orthorhombic ZnCdS2 (Pmc2_1, orthorhombic), vanadium-on-Zn substitution by ML-HSE06 (remark: further charges may be stable) -> transition level above valence band (+1/0) 1.82 eV